Estimates, from a fitted model

Figure 3. Structure of Mn0.348Ni0.1353Fe0.4833Ga0.3333, whose ML-estimated elastic modulus is 144 GPa.

The ML-estimated modulus of elasticity of NiPPd is on the order of 86 GPa.